Properties predicted by machine learning

ML-r²SCAN on a learned potential's paths run on lanthanum gallium oxide in P63/mmc, hexagonal, O vacancy (V(O)) diffusion, ion charge: -2, path: the easiest finished: migration energy ΔE_m = 0.53 eV
ML-r²SCAN+rVV10 run on MnInF5 in C2/c finished: shear modulus μ = 29.2 GPa
ML-r2SCAN run on amorphous silicon aluminum strontium oxynitride (Al/(Si+Al+Sr) = 0.38, Sr/(Si+Al+Sr) = 0.16, N/(N+O) = 0.21) (remark: a learned potential made the glass) finished: formation energy = -2.65 eV per atom
ML-r2SCAN run on Rh2Y5O12(001) slab in C2/m, monoclinic finished: work function = 5.50 eV
ML-PBEsol+U run on Sn7La2Ge7Se2O22 in P1, triclinic finished: total (electronic + ionic) dielectric constant = 18.1
ML-HSE06 + SOC run on Mg0.0625Zn0.9375O/In0.125Ga0.875N on AlN(10−10) (remark: this method failed a lab check) finished: valence band offset of Mg0.0625Zn0.9375O with respect to In0.125Ga0.875N = -0.14 eV
an ML model of the study of adsorption in HSE06 (starting from r²SCAN's structures) run on Ga3PtAg4Te8(111) slab in P-4, tetragonal finished: HCOO adsorption energy (HSE06) = -1.03 eV
ML-r2SCAN run on V4Ag2CaO12 in P4/nbm, tetragonal finished: bulk elastic modulus = 66 GPa